ML-r2SCAN with HSE06 band edges predicts that the H-terminated diamond (100)/YSb interface (remark: this method failed a lab check) has an electron injection barrier of 3.9 eV.

ML-DFT (PBEsol) predicts that LiC₄ in R3̄m, rhombohedral has an incompressibility of 129 GPa.

ML-r2SCAN+U predicts that Sc2Fe2Mo3WO16 in P-1 has a hole effective mass of 15 m_e.

ML-hybrid DFT (HSE06) gives Sr8Ac15WO32 in R-3m a formation energy per atom of -3.1 eV atom⁻¹.

ML-DFT (r2SCAN) predicts that a (110)-oriented surface of Cr₅B₄ in Immm, orthorhombic has a surface energy σ of 3.1 J m⁻².

ML-r2SCAN+rVV10 gives a-Y₂₉.₄Ti₈.₈O₆₁.₈ (remark: a learned potential made the glass) a density of 4.9 g cm⁻³.

ML-r2SCAN+rVV10 predicts that a (001)-oriented surface of LiMnSb in P4/nmm, tetragonal has a surface energy σ of 0.4 J m⁻².

ML-r2SCAN+rVV10 with HSE06 band edges gives the NiTe₂/1L-Sb₂Te₃ contact (remark: this method failed a lab check) an electron injection barrier of 0.0 eV.

ML-r2SCAN with HSE06's shift gives a-Al₃₀.₃Si₁₁.₂O₃₉.₈N₁₈.₇ (remark: a learned potential made the glass; this method failed a lab check) a predicted Tauc-plot optical bandgap of 5.0 eV.

ML-r2SCAN+rVV10 with HSE06 band edges gives F-43m ZnS(100) on F-43m AlAs(110) a valence band offset (ZnS relative to AlAs) of -1.1 eV.

ML-hybrid DFT (HSE06) gives the (141) surface of Sr3ZnGe2 in Ibam (from the bulk band edges) an ionization potential (IP) of 2.8 eV.

an ML model of a learned potential gives amorphous gallium-germanium-tellurium (11 at.% Ga, 9 at.% Ge and 80 at.% Te) a density of 5.5 g cm⁻³.

ML-DFT (r2SCAN) gives Sr₃CrAg₂O₈ in Pmmm, orthorhombic a formation energy per atom of -2.0 eV atom⁻¹.

ML-r2SCAN+rVV10 gives NiGa₂Sb₃ in P4/mmm, tetragonal a formation energy per atom of 0.0 eV atom⁻¹.

ML-r2SCAN+rVV10 gives Mg₄SnCu₂C₅ in P1̄, triclinic an incompressibility of 85 GPa.

ML-r2SCAN+rVV10 gives Sr4N2Cl5 in Immm (remark: without LO-TO splitting) a highest-frequency Γ mode without LO–TO splitting of 1303 1/cm.

ML-DFT (r2SCAN) gives Mg15Mo2Pd11 in I4/mcm a predicted bandgap of 0.0 eV.

ML-r2SCAN+rVV10 gives Li₂SrBr₄ in I4/mmm, tetragonal a formation energy per atom of -2.0 eV atom⁻¹.

ML-r2SCAN and HSE06 predicts that NaUP₃O₁₁ in Cm, monoclinic has a low-frequency dielectric constant of 6.3.

ML-r2SCAN+rVV10 gives MgNa₂Cl₈ in C2/c, monoclinic an electron effective mass of 2.2 m_e.

ML-DFT (r2SCAN) predicts that Be₃Y₂O₆ in I4/mmm, tetragonal (remark: without LO-TO splitting) has a highest-frequency Γ mode without LO–TO splitting of 933 1/cm.

ML-DFT (r2SCAN) gives a-Si₂₆.₂Al₈.₆La₂.₆O₄₈.₇N₁₃.₇ (remark: a learned potential made the glass) a predicted Eg (with band tails) of 3.5 eV.

ML-r2SCAN+rVV10 predicts that a-Y₃₈.₆Hf₁.₂O₆₀.₂ (remark: a learned potential made the glass) has an elastic modulus of 112 GPa.

ML-r2SCAN with HSE06's shift predicts that amorphous germanium-phosphorus-sulfur (31 at.% Ge, 4 at.% P and 65 at.% S) (remark: a learned potential made the glass; this method failed a lab check) has a predicted Tauc-plot optical bandgap of 2.3 eV.

ML-r2SCAN+rVV10 with HSE06 band edges gives P6̄m2 GaSe (0001)/P6₃mc CdSe (0001)A a valence band offset (GaSe relative to CdSe) of 0.0 eV.

ML-DFT (r2SCAN) gives an amorphous SiO₂/HfO₂ stack with an oxide layer whose cations are 50% barium and 50% technetium (remark: a learned potential made the glass; this method failed a lab check; the HfO2 is largely crystalline) a Vth shift of -0.88 V.

an ML model of a dielectric-dependent hybrid with spin–orbit coupling predicts that the CaSnO₃/NaSbO₃ heterojunction (substrate: Sr₀.₅Pb₀.₅TiO₃(001)) (remark: this method failed a lab check) has a valence band offset (CaSnO₃ relative to NaSbO₃) of 0.0 eV.

ML-DFT (r2SCAN) gives the neutral C vacancy in Ti₃GaC₂ MAX phase (C-rich conditions) a defect formation enthalpy ΔHf of 2.9 eV.

ML-r2SCAN+rVV10 gives Al(001) on CaMoO4(112) (scheelite structure) (remark: this method failed a lab check) a W_sep of 0.8 J m⁻².

ML-r2SCAN+rVV10 predicts that Pnma ZrPtGe(001) on Fm-3m Cu(100), fit 2 (remark: this method failed a lab check) has a W_sep of 3.2 J m⁻².

ML-DFT (r2SCAN) predicts that Sr2IrZn3 in Fmmm has a formation energy per atom of -0.3 eV atom⁻¹.

ML-r2SCAN+rVV10 with HSE06 band edges gives Fm3̄m AcH₂ (110) on a P3₁21 Te (101̄0) substrate (remark: this method failed a lab check) an electron injection barrier of 0.2 eV.